Output of a DFT surrogate for possibly hypothetical materials (not calculations).

ML-r2SCAN predicts that Ba2SrTeO6 (0 0 1) (space group P21/c) has a surface energy γ of 1.06 J/m^2.

ML-r²SCAN+rVV10 predicts that I4/mmm Na4OI2(001) on Pnma GeSe(001) (remark: this method failed a lab check) has a work of separation W_sep of 0.23 J/m^2.

ML-r²SCAN+rVV10 predicts that YSbTe (space group Pnma) (absolute temperature 300 K) has a κ_lat without phonon-isotope scattering of 4.3 W m-1 K-1.

ML-r²SCAN+rVV10 predicts that Ga (010)/γ-LiAlO2-structured LiAlO2 (100) (remark: this method failed a lab check) has a work of separation W_sep of 0.32 J/m^2.

ML-r2SCAN gives AuPb3 on CdZnTe2(110) an interfacial energy per unit area (γ_int) of 0.34 J/m^2.

ML-r2SCAN predicts that Tm5Zn3 (space group P63/mcm) (remark: 4f levels left out) has an estimated bandgap of 0.00 eV.

an ML model of a dielectric-dependent hybrid + spin-orbit coupling predicts that PbHf0.25Ti0.75O3/SrHfO3 on AgNbO3(001) (remark: this method failed a lab check) has a conduction-band offset (second layer minus the first layer) of 2.49 eV.

ML-HSE06 + spin-orbit coupling gives an In0.25Ga0.75As/In0.5Ga0.5P heterostructure, (001) orientation, at the in-plane lattice constant of In0.25Al0.75As (remark: this method failed a lab check) a valence-band offset (first layer minus the second layer) of 0.39 eV.

ML-r2SCAN gives a Rh2Sn/Si (001) Schottky contact, with Li segregation an interfacial energy per unit area (γ_int) of -0.82 J/m^2.

ML-r2SCAN gives MnGa2Cu2Si2Se5 (space group C2/c) (absolute temperature 300 K) a κ_lat without phonon-isotope scattering of 3.7 W m-1 K-1.

ML-r2SCAN gives Zr2NiPd3Al2 (space group P3m1) a formation energy per atom of -0.79 eV atom⁻¹.

ML-r2SCAN predicts that Rh4CuBC2 (space group P-6m2) has an estimated bandgap of 0.00 eV.

ML-r2SCAN predicts that non-crystalline Au71Y29 (remark: a learned potential made the glass) has a ΔE_f of -0.74 eV atom⁻¹.

ML-r²SCAN+rVV10 with HSE06 band edges gives Fm-3m KH(110) on P4mm BaTiO3(110), fit 2 a valence-band offset (film minus the substrate) of 1.05 eV.

ML-r²SCAN+rVV10 gives ordered Mg0.2Cd0.8Te (space group I-4m2) a lattice contribution to the thermal conductivity at 300 K (directional average, single isotope per element, r2SCAN + BTE) of 3.7 W m-1 K-1.

ML-r2SCAN predicts that AsAuSe2S2 (1 -1 0) (space group P-1) (from the bulk band edges) has an E_vac − E_VBM of 5.82 eV.